In place of calculations or measurements, all entries below give a machine-learned model's estimate of what the named method would yield. Some random noise has been added.

The ML-predicted r²SCAN result for the segregation energy (negative when the best interface site is more stable than a site inside the semiconductor) of interstitial gold at the interface of SiGe(001) with an overlayer of YSe (remark: an idealized interface) is about -2.4 eV.
This section concerns Au(111) on Ti-terminated tetragonal perovskite-structured PbTiO3(100) with magnesium impurities at 9.2e14 cm⁻² where the two meet (remark: this method failed a lab check: a work of adhesion's change between two substrates), whose relaxed work of adhesion in ML-predicted r²SCAN+rVV10 is 1.45 J/m^2.
Evaluating the binding energy of the complex (neutral defects, positive if bound) for a nearest-neighbor Ba_Zn–Liᵢ pair in IGZO (#10, alloy with ordered site occupancy) with ML-predicted HSE06 gives 1.1 eV.
For the tungsten–niobium complex (W_Si–Nb_Si) in Si, the ML-predicted HSE06 E_bind (neutral pair from neutral constituents, energy cost of separating the pair) is 2.91 eV.
As for substitutional gallium placed at the Zn-on-Si(111) interface (remark: an idealized interface), the solute segregation energy (energy with the dopant at its preferred interface site less that with it in the semiconductor) with ML-predicted r²SCAN comes out at -0.6 eV.
The table lists the ML-predicted r²SCAN+rVV10 relaxed work of separation (cost per unit area of detaching the film, with the impurity on the more favourable face) for Pb(111) on B-terminated aluminium diboride-structured VB2(0001) with oxygen impurities at 8.6e14 cm⁻² trapped beneath the film (remark: this method has passed no lab check, and failed one on pairs that react) as 1.0 J/m^2.
The ML-predicted r²SCAN segregation energy per dopant atom for iron at an interstitial site in the interfacial region of LaRh3 (relaxed from COD 1539391)/Si(111) (remark: an idealized interface) is about -1.61 eV.
ML-predicted HSE06 binding energy of the complex (positive if bound) for neutral pair from neutral constituents for an Al–Au defect pair (Al_Si–Au_i) in 4H-silicon carbide: about 2.3 eV.
Going by ML-predicted r²SCAN, the work of separation (relaxed separated slabs minus the joined interface, per unit area, with the impurity on its preferred side) for a film of Mo(110) on rock salt-structured ZrN(110) with 12.4 atoms/nm² of manganese at the interface (remark: not checked against measurements) should be 4.3 J/m^2.
In this work, the segregation energy (energy change on moving the dopant from inside the semiconductor to its most stable interface site) for sodium at an interstitial site in the interfacial region of Cr/Si(001) (remark: an idealized interface) at the ML-predicted r²SCAN level is about -1.7 eV.
